Predictions of a model fitted to DFT (not calculations)

When ScMgAg (R$\bar{3}$m) is calculated with ML-r2SCAN, the Debye temperature is 280 K. When Ce$_{2}$Zn$_{17}$ (R$\bar{3}$m) is calculated with ML-r2SCAN, the Debye temperature is 368 K. We ran ML-r2SCAN on Ce$_{3}$RuSn$_{6}$ (Cmcm) and found that its Debye temperature is 234 K. We ran ML-r2SCAN on Cs$_{2}$In$_{2}$B$_{2}$P$_{4}$O$_{16}$(OH)$_{2}$ (P$\bar{1}$) and found that its Debye temperature is 388 K. We ran ML-r2SCAN on InAgAl (Imma) and found that its Debye temperature is 244 K. When LuMgPd$_{2}$Ge$_{2}$ (P$\bar{3}$m1) is calculated with ML-r2SCAN, the Debye temperature is 282 K. We ran ML-r2SCAN on LiPdGe (P6$_{3}$/mmc) and found that its Debye temperature is 291 K. We ran ML-r2SCAN on CoPd3Ge4 (Pm) and found that its Debye temperature is 349 K. When MnRh4SnGa2 (P4/mmm) is calculated with ML-r2SCAN, the Debye temperature is 387 K. When MgSi$_{3}$C$_{2}$N$_{2}$ (Pmn2$_{1}$) is calculated with ML-r2SCAN, the Debye temperature is 986 K. We ran ML-r2SCAN on Ta$_{3}$Ru$_{2}$Rh (P4/mmm) and found that its Debye temperature is 316 K. We ran ML-r2SCAN on Rh$_{3}$AgAl$_{3}$Ge$_{2}$ (P$\bar{6}$2m) and found that its Debye temperature is 353 K.